Surrogate-model predictions

[ML-predicted r²SCAN+rVV10] Fd-3m NdPt2(110) on Fd-3m TiW(110) [bcc (110)]: work of separation = 4.01 J/m²
[ML-predicted r²SCAN+rVV10] P63/mmc Re(0001) on R-3m MoB2(10-11): work of separation = 5.22 J/m²
[ML-predicted r²SCAN+rVV10] cubic Li2S(110) on a tetragonal SmSF(001) substrate: work of separation = 0.67 J/m²
[ML-predicted r²SCAN+rVV10] Zr(0001)/KBr(110) interface (remark: this method failed a lab check: a work of adhesion's change between two substrates): work of separation = 0.73 J/m²
[ML-predicted r²SCAN+rVV10] hexagonal Cd(0001) on a hexagonal YSi2(11-20) substrate: work of separation = 1.02 J/m²
[ML-predicted r²SCAN+rVV10] orthorhombic Zn2SnO4(001) [spinel (100)] on a cubic PbTiO3(100) substrate: work of separation = 1.59 J/m²
[ML-predicted r²SCAN+rVV10] tetragonal Ni3P(101) on a tetragonal VNi3(112) substrate: work of separation = 4.26 J/m²
[ML-predicted r²SCAN+rVV10] C2/m CoGe(110) on Im-3m W(100): work of separation = 5.08 J/m²
[ML-predicted r²SCAN+rVV10] MgCu2-type YNi2(111) on a CsCl-type TiRe(111) substrate: work of separation = 3.8 J/m²
[ML-predicted r²SCAN+rVV10] SiO2(100) (P41212) on an orthorhombic inverse perovskite Sr3SiO(100) substrate: work of separation = 3.12 J/m²
[ML-predicted r²SCAN+rVV10] Pm-3m YAg(110) on Pm-3m Ni3Si(110): work of separation = 4.15 J/m²
[ML-predicted r²SCAN+rVV10] tetragonal FeNi(100) on a cubic NaCl(100) substrate (remark: this method failed a lab check: work of separation): work of separation = 0.49 J/m²